Surrogate-model predictions

surrogate r²SCAN+rVV10 run on Pnnm Pd2B(010) on P-3m1 Ta2C(01-11) finished: interfacial work of separation = 3.16 J m-2
surrogate r²SCAN+rVV10 run on film of AgMg (110) on Si-ended pentamolybdenum trisilicide (110) (W5Si3 type) (remark: this method has passed no lab check, and failed one on pairs that react) finished: interfacial work of separation = 2.01 J m-2
surrogate r²SCAN+rVV10 run on film of nickel (001) on niobium disilicide (11−21) (C40 type) (remark: this method has passed no lab check, and failed one on pairs that react) finished: interfacial work of separation = 4.64 J m-2
surrogate r²SCAN+rVV10 run on film of titanium nitride (001) on B-ended aluminum diboride (0001) (aluminium diboride type) (remark: this method has passed no lab check, and failed one on pairs that react) finished: interfacial work of separation = 2.28 J m-2